According to ML-r²SCAN+rVV10 with HSE06 band edges, F-43m CdSe(110) deposited on Fm-3m Mg2Sn(110) has a hole barrier from CdSe into Mg2Sn of -1.9 eV.